Surrogate-model predictions

ML-estimated r2SCAN+rVV10 run on Pm-3m FeRh(110) on P3121 AlAsO4(01-12) (remark: this method failed a lab check: work of separation) finished: work of separation W_sep = 1.91 J/m²
ML-estimated r2SCAN+rVV10 run on SnO2(110) [P42/mnm] on CdF2(110) [Fm-3m] finished: work of separation W_sep = 1.36 J/m²
ML-estimated r2SCAN+rVV10 run on Ti3O(0001) [P-31c] on Ge2ON2(100) [Cmc21] (remark: this method failed a lab check: work of separation) finished: work of separation W_sep = 4.74 J/m²
ML-estimated r2SCAN+rVV10 run on P4/nmm ZrSiSe(001) on R-3c InF3(10-14) (remark: this method failed a lab check: work of separation) finished: work of separation W_sep = 0.59 J/m²
ML-estimated r2SCAN+rVV10 run on BaNb4O6(001) [P4/mmm] on VFeSb(100) [F-43m] (remark: this method failed a lab check: work of separation) finished: work of separation W_sep = 1.84 J/m²
ML-estimated r2SCAN+rVV10 run on Nb3Pt(110) [Pm-3n] on Pd2Si(10-10) [P-62m] finished: work of separation W_sep = 4.16 J/m²
ML-estimated r2SCAN+rVV10 run on P21/c HfO2(11-1) on F-43m Li2AgSb(100) finished: work of separation W_sep = 0.99 J/m²
ML-estimated r2SCAN+rVV10 run on P63/mmc Zr(0001) on Im-3m Cs(111) finished: work of separation W_sep = 0.7 J/m²
ML-estimated r2SCAN+rVV10 run on RuO2(110) [P42/mnm] on Na(100) [Im-3m] finished: work of separation W_sep = 2.12 J/m²
ML-estimated r2SCAN+rVV10 run on Cu(110) [Fm-3m] on Lu2WO6(001) [P2/c] (remark: this method failed a lab check: work of separation) finished: work of separation W_sep = 1.55 J/m²
ML-estimated r2SCAN+rVV10 run on Ag3AsS4(010) [Pmn21] on Bi4O7(010) [P-1] finished: work of separation W_sep = 0.38 J/m²
ML-estimated r2SCAN+rVV10 run on interface between Ti(0001) and SnO2(101) (rutile type) (remark: this method failed a lab check: a work of adhesion's change between two substrates) finished: work of separation W_sep = 7.14 J/m²
ML-estimated r2SCAN+rVV10 run on SrF2(110) [Fm-3m] on K2PtCl6(110) [Fm-3m] finished: work of separation W_sep = 0.2 J/m²
ML-estimated r2SCAN+rVV10 run on W(110) on MoB(110) (α-MoB structure) (remark: this method has passed no lab check, and failed one on pairs that react) finished: work of separation W_sep = 4.73 J/m²
ML-estimated r2SCAN+rVV10 run on SrN6(001) [Fddd] on Cs2O(0001) [R-3m] finished: work of separation W_sep = 0.31 J/m²
ML-estimated r2SCAN+rVV10 run on interface between Sb(0001) and Ta3N5(011) (pseudobrookite type) (remark: this method failed its lab check) finished: work of separation W_sep = 0.48 J/m²